Estimates, from a fitted model

# ML-estimated formation enthalpy [eV/atom]; ML-estimated melting temperature [K]; ML-estimated average volume per atom [Å³]; ML-estimated hardness H [GPa]; ML-estimated thermal conductivity [W/mK]
Cl$_{2}$O$_{5}$ is -0.03, 240, 15.87, 1.05, 2.20
CrIrF$_{6}$ is -2.15, 1052, 12.03, 5.4, 3.74
TbZn$_{3}$ is -0.40, 1213, 18.64, 3.50, 21.3
MgNiPdF$_{8}$ is -2.28, 956, 11.83, 4.74, 3.06
titanium monohydride is -0.39, 1387, 9.86, 6.7, 31.4
Au$_{2}$Pd is -0.09, 1431, 16.12, 1.60, 202
FeH$_{4}$S$_{2}$NO$_{8}$ is -1.24, 617, 10.38, 2.25, 1.78
YTe13 is -0.21, 779, 33.6, 0.99, 4.35
SrIn is -0.50, 1118, 33.9, 0.81, 17.4
NbH4BrO4 (I41/a) is -1.52, 614, 12.25, 1.74, 1.61
Pd$_{2}$FeSn is -0.40, 1366, 15.48, 2.75, 27.9
OsPd$_{3}$ is 0.09, 1780, 14.36, 1.92, 57
Ni$_{2}$NbMg is -0.18, 1426, 14.12, 4.58, 19.9
CdC$_{2}$ is 0.65, 1077, 14.55, 5.2, 13.7
K2SnF6 (P-3m1) is -2.98, 982, 15.23, 1.08, 2.69
F$_{6}$K$_{2}$Be is -2.68, 596, 14.41, 1.46, 1.96